ML-r2SCAN gives amorphous N61Y27H12 (2.869 g/cc) (remark: a learned potential made the glass) a static k value of 17.0.
an ML model of a learned potential predicts that amorphous As46Si15Ge5S34 has a ρ_mass of 3.12 g/cm^3.
ML-r²SCAN+rVV10 with HSE06 band edges predicts that monolayer ZrNCl/HfTe2 (remark: this method failed a lab check) has a φBn of 0.32 eV.
ML-r²SCAN+rVV10 with HSE06 band edges gives Cu2SiS3(010) [Cc] on top of PbTiO3(100) [P4mm] a valence band offset ΔEv (positive if lower in PbTiO3) of 1.49 eV.
ML-PBEsol gives Cs2Te2S (space group Cc) a K0 of 12.7 GPa.
ML-r²SCAN+rVV10 gives amorphous 55SnO2-45WO3 (mol%) (remark: a learned potential made the glass) a mass density ρm of 6.20 g/cm^3.
ML-r2SCAN gives Sn4Rh5Ca2 (space group Fmmm) (remark: without LO-TO splitting) a maximum zone-center phonon frequency (no LO-TO splitting) of 272 1/cm.
ML-r2SCAN gives Pt and Sn on each other's sites in Pd6Pt3Sn (space group P21/m) (charge: 0) a close anti-site pair energy of -0.17 eV.
ML-r2SCAN predicts that Tc in Cu at 450 K has a free energy change per solute atom on segregation from the bulk to grain boundaries of -0.30 eV.
ML-r2SCAN gives K3CoC6As6 (space group P2_1/c) a low-frequency dielectric constant of 6.9.
ML-r2SCAN predicts that Ga6LaMn (space group Pmm2) has a bare plasma frequency ωpl of 3.41 eV.
ML-r2SCAN predicts that a (011)-oriented surface of CaZrP2O8 (space group P-1) (from the bulk band edges) has a VBM depth below vacuum of 8.25 eV.